Q: What does ML-r2SCAN give for an AcIn3(111) slab (space group Pm-3m, No. 221)?
A: The work function is 3.45 eV.

Task: estimate the ML model of a dielectric-dependent hybrid + spin-orbit coupling result for a β-Al0.5In0.25Ga1.25O3/β-Al0.5In0.5GaO3 heterostructure, pseudomorphic on β-Ga2O3(010) (remark: this method failed a lab check).
Answer: valence band lineup (β-Al0.5In0.25Ga1.25O3 measured from β-Al0.5In0.5GaO3) -0.12 eV